| crystal | space group | theory | estimated band gap [eV] |
|---|---|---|---|
| Ag2BeSnSeS3 | P4/nmm | ML-DD-r2SCANH with spin-orbit coupling | 1.3 |
| Al6ON5Cl | Cc | ML-hybrid DFT (HSE06) | 4.4 |
| CaMgPb2F12 | P-1 | ML-hybrid DFT (HSE06) | 5.1 |
| CuSiF6 | P-1 | ML-hybrid DFT (HSE06) | 4.9 |